These calculated values have been blurred a little, so none is exact.

System: N on the O site neighboring C on the O site in monoclinic hafnium dioxide (remark: a level of C_O–N_O may be missing); functional: approximate HSE06; binding energy of the complex (isolated defects minus complex) for neutral pair from neutral constituents: about 2.89 eV.
Approximate HSE06 dopant energy at the interface relative to that in bulk GaAs for Cu (interstitial) at the boundary between the GaAs layer and the underlying Ge(110) (1.46×10¹⁴ atoms/cm²) (remark: another sort of site lies lower): about -0.26 eV.
Question: For monolayer SnS on TiS2, what is the unrelaxed work of separation W$_{sep}$ in approximate r2SCAN+rVV10? Answer: about 0.0 J/m2.
The 3D migration energy barrier E$_{m}$ that approximate HSE06 assigns to Mn migration by the interstitial mechanism in MgO (Fm-3m, rock-salt, charge +2, unpaired electrons: 5) is 1.3 eV.
The value we adopt for the approximate r2SCAN 3D migration energy barrier E$_{m}$ of diffusion of interstitial W in zinc blende boron nitride (F-43m, #216, 2+ charge state) is about 1.86 eV.
If approximate HSE06 is used for an Al vacancy neighboring Hf on the Al site in sapphire (aluminium oxide) (remark: v_Al can rearrange into a lower defect), the resulting binding energy of the complex (isolated defects minus complex) for neutral pair from neutral constituents is about 7.10 eV.
What does approximate r2SCAN+rVV10 with HSE06 band edges give for the CBO (film relative to the substrate) of P42/mnm TiO2(110) on F-43m BN(110)? about -3.13 eV.
Entry for an interstitial C atom neighboring substitutional As in diamond cubic elemental silicon: approximate HSE06 binding energy of the complex (isolated defects minus complex) for Fermi energy at the valence band edge = about -0.3 eV.
We report the approximate r2SCAN+rVV10 with HSE06 band edges VBO (bottom layer relative to the top layer) for InSe/WSTe bilayer (remark: this method failed a lab check: barrier for holes) as 2.1 eV.
For the SiGe (Ge content 96.875%)–GaAs$_{0.375}$P$_{0.375}$Sb$_{0.25}$ heterointerface, coherently strained to (110)-oriented Ge, the VBO (first layer relative to the second layer) at the approximate HSE06+SOC level of theory is about 0.22 eV.
The segregation energy ΔE$_{seg}$ vs. bulk that approximate r2SCAN (Ansatz, on VASP's structure, force limit: 0.01) assigns to substitutional Se at the Ge site with 4 Ti and 2 Ge neighbours (site 12) on the amorphous side of the a-Ti$_{0.50}$(Si,Ge)0.50/Si$_{0.5}$Ge$_{0.5}$ interface (wide sample 7) is about -2.24 eV.
The approximate r2SCAN number for the (4−/2−) level relative to the valence band maximum of P on the Si site neighboring Al on the Si site in hafnon (hafnium(IV) silicate) (remark: Al_Si–P_Si(-2) has rearranged away from the named sites; Al_Si–P_Si(-4) has rearranged away from the named sites; some electrons of Al_Si–P_Si(-4) may be the host's own) is about 6.09 eV.
In this work, the W$_{sep}$ for Pd(001) deposited on rutile-type GeO$_{2}$(101) (remark: this method failed a lab check: a work of adhesion's change between two substrates) at the approximate r2SCAN+rVV10 level is 2.08 J/m2.
With exchange and correlation described by approximate HSE06, the (2−/−) level relative to the valence band maximum for Be on the Si site in 3C-carborundum is 1.46 eV.
Checked the approximate HSE06+SOC (Ansatz) segregation energy ΔE$_{seg}$ vs. bulk for In for Si in the film (site 10, with 4 Ti and 3 Si as neighbours) at a contact of amorphous Ti0.50Si0.50 on Si, wide sample 10 and got -1.61 eV.
